Crystal, Symmetry, System, Theory, Remark, Result
SrCu₆KIn₆O₁₄, R3̄, -, ML-DFT (PBEsol), -, G 34.4 GPa
Ba₂AuN, R3̄m, -, ML-r2SCAN+rVV10, -, conduction-band effective mass 0.29 m0
"melt-quenched amorphous Ta₂O₅-SiO₂-Sc₂O₃ (45 mol% Ta₂O₅ and 7.6 mol% Sc₂O₃, balance SiO₂)", -, -, ML-HSE06 hybrid DFT, a learned potential made the glass, predicted E_g (with band tails) 4.89 eV
Co₃SiP₃S₅, P1̄, (11̄0) surface plane, ML-r2SCAN meta-GGA, -, ionization potential (IP) 5.41 eV
melt-quenched amorphous Te₇₁Ge₁₃As₈Se₈, -, -, ML-r2SCAN with HSE06's shift, a learned potential made the glass; this method failed a lab check, predicted Tauc optical gap 0.66 eV
WSi₂(110)/PdSe₂ monolayer, -, -, ML-r2SCAN+rVV10, -, ideal work of separation (unrelaxed) 2.38 J/m²
Ba₂Hf₄Zr₂TiN₉, P3̄m1, -, ML-r2SCAN meta-GGA, -, K_0 199 GPa
monolayer TiS3 on Td-MoTe2, -, -, ML-r2SCAN+rVV10 with HSE06 band edges, this method failed a lab check, Φ_Bn 0.35 eV
melt-quenched amorphous Te₃₅Se₂₈P₂₄Ge₁₃, -, -, ML-r2SCAN+rVV10, a learned potential made the glass, volumetric mass density 4.55 g/cm^3
ScCo₃Fe₂, C2/m, (113̄) surface plane, ML-RPBE, -, RPBE adsorption energy of S -2.52 eV
AsZnP₄, C2, -, ML-HSEsol, without LO-TO splitting, top zone-centre optical mode 491 cm⁻¹
Pmc21 AlGaN2(110) [wurtzite (10-10)] on I4/mmm Ba2SnO4(001), -, -, ML-r2SCAN+rVV10 with HSE06 band edges, -, valence-band edge of AlGaN₂ above that of Ba₂SnO₄ 1.55 eV